{"formula": "HfGe3O8", "sg": "Immm", "case": "N on O's site, in the growth that favours it most", "xc": "ML-r2SCAN with HSE06 band edges", "remark": "further charges may be stable", "formation energy with Fermi level in mid gap [eV]": 2.45}
{"formula": "NaW₂O₅(TaO₄)", "sg": "P2₁2₁2₁", "case": "W_Ta defect, in the growth that favours it most", "xc": "ML-r2SCAN with HSE06 band edges", "remark": "further charges may be stable", "formation energy with Fermi level in mid gap [eV]": -1.07}
{"formula": "Ba2TeMoO6", "sg": "P21/c", "case": "K on Ba's site", "xc": "an ML model of the study of a defect (r2SCAN, against HSE06's band edges, with one trapped carrier's self-interaction removed)", "remark": "further charges may be stable", "defect's formation energy in mid-gap, under the growth that favours it [eV]": -0.21}
{"formula": "Cu2ZnSiS4", "sg": "I-42m", "case": "N on S's site, in the growth that favours it most", "xc": "ML-r2SCAN with HSE06 band edges", "remark": "further charges may be stable", "formation energy with Fermi level in mid gap [eV]": 1.90}
{"formula": "K₅Y₂Si₄O₁₃F", "sg": "P2₁/m", "case": "P_Si defect, in the growth that favours it most", "xc": "ML-r2SCAN with HSE06 band edges", "remark": "further charges may be stable", "formation energy with Fermi level in mid gap [eV]": 0.04}
{"formula": "CaV2O6", "sg": "C2/m", "case": "V on Ca's site, in the growth that favours it most", "xc": "ML-r2SCAN with HSE06 band edges", "remark": "further charges may be stable", "formation energy with Fermi level in mid gap [eV]": -0.12}
{"formula": "Cs₂ZrAs₂", "sg": "Ibam", "case": "V_Zr defect, in the growth that favours it most", "xc": "ML-r2SCAN with HSE06 band edges", "remark": "further charges may be stable", "formation energy with Fermi level in mid gap [eV]": 1.68}
{"formula": "As₂SeS₂", "sg": "C2/m", "case": "F_S defect, in the growth that favours it most", "xc": "ML-r2SCAN+rVV10 with HSE06 band edges", "remark": "further charges may be stable", "formation energy with Fermi level in mid gap [eV]": 0.57}